These calculated values have been blurred a little, so none is exact

We ran approximate HSE06 on Ti in place of one Al atom paired with an Y atom occupying an Al site in wurtzite AlN (P63mc) and found that its binding energy (positive if they attract) (Fermi level at mid-gap) is 0.31 eV.
We ran approximate HSE06 on a vacant As site directly beside a single H interstitial in cubic BAs (F-43m) (remark: v_As–H_i(0) can rearrange into a lower defect; v_As–H_i can rearrange into a lower defect; v_As(0) can rearrange into a lower defect) and found that its neutral complex dissociation energy is 4.29 eV.